Output of a DFT surrogate:

[ML-HSE06] CuLu2RbSe4 [#63]: estimated band gap = 1.78 eV
[ML-r2SCAN] MoZnSr2O6 [#146], at 300 K: isotopically pure lattice thermal conductivity = 1.87 W/(m K)
[ML-r2SCAN+rVV10 with HSE06 band edges] Mo (111) (Im-3m)/LiF (100) (Fm-3m) interface (remark: this method failed a lab check): electron barrier = 4.87 eV
[an ML model of the study of adsorption in HSE06+D4 (starting from r2SCAN's structures)] AlIrMnV(111) surface [#216]: adsorption energy of CH3 by HSE06+D4 = -0.33 eV
[ML-r2SCAN] TiK2Rb2Po4 [#142]: formation energy = -0.99 eV/atom
[ML-r2SCAN] K4Hg2PoSe [I41/amd]: electronic permittivity by r2SCAN = 5.27
[ML-r2SCAN+rVV10] melt-quenched amorphous silicon boron magnesium oxynitride (Si0.64B0.3Mg0.06O0.716N0.716) (remark: a learned potential made the glass): formation energy = -1.84 eV/atom
[ML-r2SCAN] Cu2Ti3Sc [#99]: formation energy = -0.08 eV/atom
[ML-r2SCAN+rVV10] amorphous Sb34Ga10Te43Se13 (remark: a learned potential made the glass): Young's modulus = 22.3 GPa
[ML-r2SCAN] YTa7MoPd [Cmcm], neutral Pd vacancy, Pd-rich: formation energy = 3.22 eV
[ML-r2SCAN] TiZr3Mg16N16 [#148]: bulk modulus = 147 GPa
[ML-r2SCAN] ZnIn2Ag8 [#119]: formation energy = -0.02 eV/atom
[ML-r2SCAN+rVV10] melt-quenched amorphous Si0.5Te0.36Ge0.14 (remark: a learned potential made the glass): formation energy = 0.11 eV/atom
[ML-r2SCAN+rVV10] melt-quenched amorphous Zn0.47Sn0.29Ge0.18In0.06O1.5 (remark: a learned potential made the glass): Young's modulus = 102 GPa
[ML-r2SCAN] ScAl2CON [R-3m]: hole mass = 0.54 m_e
[ML-r2SCAN] Be4ZnS4Se [#160], temperature: 300: mean lattice thermal conductivity with one isotope of each element at 300 K by the Boltzmann equation in r2SCAN = 38 W/(m K)
[ML-r2SCAN+rVV10] C20H20N6O8Zn [#5]: formation energy = -0.34 eV/atom
[ML-r2SCAN] Sn2Zr [#70] (remark: without LO-TO splitting): highest zone-center phonon = 210 cm-1
[ML-HSE06+SOC] In0.9375Al0.0625As0.9375Sb0.0625/AlAs0.25Sb0.75 heterojunction on GaSb(001) (remark: this method failed a lab check): hole barrier from the first layer into the second = -0.06 eV
[ML-r2SCAN+rVV10] YAl2Ag6Se9 [P21/m]: formation energy = -0.60 eV/atom
[ML-r2SCAN] Rh16Co3Ca4 [#25]: formation energy = -0.15 eV/atom
[ML-r2SCAN+rVV10] amorphous Zn43Ga32Sn13W12 oxide (remark: a learned potential made the glass): formation energy = -1.86 eV/atom
[ML-r2SCAN with HSE06 band edges] WMgLaNaO6 [#12], F incorporated on the O sublattice, in the growth that favours it most (remark: further charges may be stable): formation energy with Fermi level in mid gap = -0.61 eV
[ML-r2SCAN+rVV10] CuHo2RbSe4 [#9] (remark: without LO-TO splitting): highest zone-center phonon = 207 cm-1